Neural-network predictions (not calculations).

an ML model of the study of a defect (r2SCAN+rVV10, against HSE06's band edges) run on tetragonal Ag2MgGeTe4 in I-4, interstitial H (remark: further charges may be stable) finished: defect formation energy for a midgap Fermi level, minimized over the allowed atomic chemical potentials = 1.66 eV
an ML model of a learned potential run on Si0.8Ta0.14Sr0.06O2.01 glass finished: ρ_mass = 3.04 g/cm^3
ML-r2SCAN meta-GGA run on orthorhombic YCuO3 in Pbcm finished: B0 = 144 GPa
ML-r2SCAN with hybrid band edges run on amorphous Sc1O1.29N0.14 on 4H-SiC (remark: a learned potential made the glass; this method failed a lab check) finished: conduction-edge offset (Sc1O1.29N0.14 relative to 4H-SiC) = 0.36 eV
ML-r2SCAN+rVV10 run on monoclinic Bi2OS2 in C2/m finished: B0 = 32.8 GPa
ML-HSE06 with spin–orbit coupling run on Sn/Sn0.0625Si0.9375, strained to Si0.5Ge0.5 (001) (remark: this method failed a lab check) finished: CBO (Si0.9375Sn0.0625 − Sn) = -0.37 eV
ML-r2SCAN meta-GGA run on Cu20Sn19Zr61 glass (remark: a learned potential made the glass) finished: formation energy per atom = -0.20 eV per atom
ML-r2SCAN+rVV10 run on Fm-3m Ag(100) on C2/m TaAs2(20-1) (remark: this method failed a lab check) finished: work of separation (WoS) = 1.80 J/m²
ML-r2SCAN meta-GGA run on RbTaTe2 in P63/mmc, (0001) surface finished: surface energy σ = 0.38 J/m²
ML-r2SCAN with HSE06 band edges run on lithiowodginite (LiTa3O8), Mn-on-Ta substitution, in the growth limit that most favours this defect (remark: further charges may be stable) finished: formation energy ΔEf with the Fermi level at the center of the bandgap = 0.79 eV
ML-r2SCAN meta-GGA run on tetragonal Hf2Cu2Ga in P4/mbm finished: E_f = -0.32 eV per atom
ML-r2SCAN+rVV10 with HSE06 band edges run on Ti9Se2(010)/InP(110) Schottky contact (remark: this method failed a lab check) finished: Schottky barrier Φn = 0.28 eV